KCuSe2 (P4/mbm) by ML-r²SCAN => me* 0.61 mₑ
La₂WO₆ (P2₁2₁2₁), lanthanum hopping between interstitial positions, ion charge: 3, path: the easiest by ML-r²SCAN on a learned potential's paths => migration energy ΔEm 0.94 eV
CaAu₅/β-Ga₂O₃(100) by ML-r²SCAN => specific interface energy γi -0.55 J m-2
VTe₃ homobilayer by ML-r²SCAN+rVV10 (remark: this method failed a lab check) => ideal work of separation 0.378 J m-2
Y₂Cu(SO₄)₂(WO₃)₂ (P2₁), tungsten–yttrium anti-site defect pair, charge: 0 by ML-r²SCAN => site-exchange energy for two neighboring atoms 3.57 eV
Mg2Al2Cu2Te9S5 (P21) by ML-HSE06 => estimated band gap 1.23 eV
Cu₆TaNbSe₈ (F-43m), titanium on the niobium site, in the growth that favours it most by ML-r²SCAN with HSE06 band edges (remark: further charges may be stable) => formation energy ΔEf with the Fermi level at the center of the bandgap -0.30 eV
BiRh₂Se₂ (P2₁/m) by ML-r²SCAN => unscreened plasma frequency ωp from the r²SCAN functional 2.75 eV
K4CdBr6 (R-3c), (10-11) surface, from the bulk band edges by ML-r²SCAN+rVV10 => IP 6.27 eV
TiRu/Si(111) by ML-r²SCAN with HSE06 band edges (remark: this method failed a lab check) => Ec − EF at the interface 0.41 eV
TlAgV₂O₇ (C2) by ML-HSE06 => estimated band gap 2.43 eV
IrGe on O-terminated diamond(111) by ML-r²SCAN with HSE06 band edges (remark: this method failed a lab check) => Ec − EF at the interface 4.08 eV